Al (P63/mmc), dilute Cu solute; ML-r2SCAN; solution enthalpy referenced to the pure solute element: -0.01 eV
In6GaSn (P4/mmm, tetragonal); ML-r2SCAN; shear modulus: 5.9 GPa
amorphous Nb65Ni13H22 (at.%, 2.434 g/cc); ML-r²SCAN+rVV10 (remark: a learned potential made the glass); formation energy per atom (E_form): 0.09 eV atom⁻¹
Mn4S(112) surface (P-421c, tetragonal); ML-RPBE; RPBE-calculated adsorption energy E_ads for OH: -0.90 eV
cubic calcium fluoride (110)/orthorhombic PtGeSe(010) interface; ML-r²SCAN+rVV10 with HSE06 band edges; VBM of the film relative to the substrate: -3.12 eV
cubic LaPd3(110)/orthorhombic copper(II) sulfide (001) interface; ML-r²SCAN+rVV10 (remark: this method failed a lab check); interfacial work of separation: 1.89 J/m²
aluminum(111) on potassium magnesium fluoride (110); ML-r²SCAN+rVV10 (remark: this method failed a lab check); interfacial work of separation: 0.50 J/m²
amorphous SiO2/HfO2 with an oxide layer of 50% La and 50% Zr; ML-r2SCAN (remark: a learned potential made the glass; this method failed a lab check; the HfO2 is largely crystalline); ΔVth: -0.400 V
amorphous Si0.76Nb0.24O1.82N0.2; an ML model of a learned potential; specific mass: 2.82 g/cc
Pt2TiGe (Imm2, orthorhombic); ML-r2SCAN; compression modulus: 191 GPa
MgZn3S4 (I-42m); ML-r2SCAN; shear modulus: 30.3 GPa
Y4Bi2S9 (P-3c1, trigonal); ML-r2SCAN; compression modulus: 69 GPa
amorphous HfO2–Ta2O5–SiO2 (87.8 mol% HfO2, 5.8 mol% Ta2O5, 6.3 mol% SiO2); ML-r²SCAN+rVV10 (remark: a learned potential made the glass); formation energy per atom (E_form): -3.60 eV atom⁻¹
ordered Si0.4Sn0.6Se1.2S0.8(011) surface (P-1, triclinic); an ML model of the study of adsorption in HSE06 (starting from r²SCAN's structures); HSE06 ΔE_ads(S): 0.62 eV
InGa3(BO3)4 (C2/c); ML-r²SCAN+rVV10, averaged at 300 K; direction-averaged hole mass: 4.2 m_0
Zn3Cr9O16(001) surface (P-4m2, tetragonal); ML-r2SCAN; ΔE_ads(CO) at the r²SCAN level: -0.98 eV
GaP0.9375As0.0625/Cd0.25Mg0.75S0.4375Se0.5625, coherently strained to (001)-oriented InAs; ML-HSE06 + SOC (remark: this method failed a lab check); VBM of the first layer relative to the second layer: 1.51 eV
CsKLiBiO3 (Cc); ML-r2SCAN; compression modulus: 26.0 GPa
Mg3WN4 (Pnma, orthorhombic), nitrogen self-interstitial; ML-r²SCAN with HSE06 band edges (remark: further charges may be stable); (0/1-) charge transition level above the VBM: 2.68 eV
Ga0.125In0.875As/In0.375Al0.625As0.125Sb0.875, coherently strained to (001)-oriented GaSb; ML-HSE06 + SOC (remark: this method failed a lab check); VBM of the first layer relative to the second layer: -0.34 eV
amorphous SiO2–La2O3 (92.5 mol% SiO2, 7.5 mol% La2O3); ML-r2SCAN (remark: a learned potential made the glass); formation energy per atom (ΔEf): -3.03 eV atom⁻¹
Pm-3m NbRh3(100) on Fm-3m HgF2(100); ML-r²SCAN+rVV10 (remark: this method failed a lab check); interfacial work of separation: 3.80 J/m²
Ca3AuIn3Zn2 (P-62m); ML-r2SCAN; plasma frequency ωp: 4.33 eV
Cu2ZnSnSe4 (I-4), Cu vacancy; ML-r²SCAN with HSE06 band edges (remark: further charges may be stable); (0/1-) charge transition level above the VBM: 0.02 eV
ScGaAl2O6 (C2/m, monoclinic); ML-r²SCAN+rVV10; shear modulus: 83 GPa
nickel(111) on C54-type titanium disilicide (010); ML-r²SCAN+rVV10 (remark: this method failed a lab check); interfacial work of separation: 4.13 J/m²
O-terminated diamond(100)–Pd2Ge interface; ML-r²SCAN with HSE06 band edges (remark: this method failed a lab check); electron Schottky barrier: 2.94 eV
Li4Zr3O8 (P2/c, monoclinic); ML-r2SCAN; estimated bandgap: 4.60 eV
LiBaGaF6 (P312, trigonal); ML-r2SCAN (remark: without LO-TO splitting); ω_max(Γ): 542 1/cm
Ba2AgGe2Si(117) surface (Fmmm, orthorhombic); ML-LDA; work function φ: 3.27 eV
monoclinic magnesium metavanadate (10-1)/orthorhombic AlInN2(100) [wurtzite (11-20)] interface; ML-r²SCAN+rVV10 with HSE06 band edges; VBM of the film relative to the substrate: -1.98 eV
hexagonal titanium(0001)/cubic strontium sulfide (100) interface, fit 2; ML-r²SCAN+rVV10 (remark: this method failed a lab check); interfacial work of separation: 1.18 J/m²